Surrogate-model predictions

1. 3C-SiC [F4̄3m], Be_{Si}–N_{C} complex: ML-hybrid DFT (HSE06) binding energy Eb (EF at the CBM, positive means attraction) 1.79 eV